ML-DFT (r2SCAN) gives rhombohedral Ca3CsO6Sb (space group R-3c, #167) an effective mass of electrons of 0.45 m0. ML-r2SCAN+rVV10 predicts that orthorhombic BiHTe2 (space group Pnma, #62) has an effective mass of electrons of 0.266 m0. ML-DFT (r2SCAN) predicts that triclinic B6Ba2Mg2O13 (space group P-1, #2) has an effective mass of electrons of 0.57 m0. ML-r2SCAN+rVV10 predicts that Cs2SeCl6 (space group Fm-3m) has an effective mass of electrons of 0.66 m0. ML-r2SCAN+rVV10 predicts that orthorhombic CsPdRbS2 (space group Imm2, #44) has an effective mass of electrons of 1.12 m0. ML-r2SCAN+U gives monoclinic Cu2Li3Mg2O22V9 (space group C2, #5) an effective mass of electrons of 10.0 m0. ML-DFT (r2SCAN) predicts that trigonal CsF6KTe (space group P3, #143) has an effective mass of electrons of 2.49 m0. ML-r2SCAN+U+rVV10 predicts that Mg2CoBr6 (space group P-31m) has an effective mass of electrons of 26.1 m0. ML-r2SCAN+rVV10 predicts that monoclinic CsC6HO4Cl2·2H2O (space group P2_1/c, #14) has an effective mass of electrons of 3.9 m0. ML-r2SCAN+rVV10 predicts that monoclinic AsO6P2Rb3 (space group Cc, #9) has an effective mass of electrons of 2.02 m0. ML-HSE06 with spin-orbit coupling where it matters, over all directions gives hexagonal O9Y2Zr3 (space group P6_3/m, #176) (carriers: electrons) an effective mass of electrons of 1.00 m0. ML-r2SCAN+U gives monoclinic NiO6PtSm2 (space group P2_1/c, #14) an effective mass of electrons of 2.45 m0. ML-DFT (r2SCAN) gives KCu2NbS4 (space group Ama2) an effective mass of electrons of 2.70 m0. ML-r2SCAN+rVV10 predicts that orthorhombic AlAs3Sr3 (space group Cmce, #64) has an effective mass of electrons of 0.54 m0. ML-r2SCAN+rVV10 gives tetragonal Ag2HI (space group I-42d, #122) an effective mass of electrons of 0.224 m0. ML-DFT (r2SCAN) predicts that hexagonal Ba2H3NO6 (space group P-62m, #189) has an effective mass of electrons of 4.9 m0. ML-r2SCAN+rVV10 predicts that orthorhombic Ga6O8Sb3Se4 (space group Pna2_1, #33) has an effective mass of electrons of 1.65 m0. ML-DFT (r2SCAN) gives orthorhombic Fe5N3O3 (space group Pmm2, #25) an effective mass of electrons of 3.6 m0. ML-DFT (r2SCAN) gives Ba2BSbO6 (space group R-3) an effective mass of electrons of 0.53 m0. ML-r2SCAN+rVV10 gives trigonal Br4CsI4Nb3S (space group P3m1, #156) an effective mass of electrons of 2.9 m0. ML-DFT (r2SCAN) gives cubic AlGeLaO6Sr (space group F-43m, #216) an effective mass of electrons of 0.42 m0. ML-DFT (r2SCAN) predicts that triclinic AgCdF6 (space group P-1, #2) has an effective mass of electrons of 7.3 m0. ML-r2SCAN+rVV10 predicts that RbSnCl2F (space group P21/m) has an effective mass of electrons of 0.79 m0. ML-r2SCAN+rVV10 gives Fr2KLaCl6 (space group Fm-3m) an effective mass of electrons of 8.4 m0.